Throughout this document, values are a machine-learned model's estimates of what the named functional would produce, not calculations or measurements. Some random noise has been added.

Checked the ML-r2SCAN dopant segregation energy for the In_Ge substitutional defect at the boundary between Ge(111) and a film of Ni2B (relaxed from COD 1511265) (remark: an idealized interface) and got -0.68 eV.
This section concerns a single Hf interstitial at the plane of contact between LaGe and Si(110) (remark: an idealized interface), whose segregation energy (final minus initial energy as the dopant leaves the semiconductor interior for the best interface site) in ML-r2SCAN is -2.3 eV.
The ML-r2SCAN number for the best-site segregation energy of a single Sn atom replacing Si located at the Si(001)/NbNi3 boundary (remark: an idealized interface) is -0.3 eV.
In this work, the energy of segregation (dopant at the optimal interface site minus dopant in the semiconductor) for Ti at an interstitial site at the plane of contact between Hf3Si2 and Si(111) (remark: an idealized interface) at the ML-r2SCAN level is about -1.58 eV.
Evaluating the minimum segregation energy (interface minus semiconductor interior, at the most favourable site) for an extra F atom between lattice sites where Mo2B meets Ge(111) (remark: an idealized interface) with ML-r2SCAN gives about -1.7 eV.
Turning to the Pt_i defect at an interface site in the Hf/Si(001) stack (remark: an idealized interface), the ML-r2SCAN segregation energy (dopant energy at the best interface site minus that inside the semiconductor) amounts to -3.24 eV.
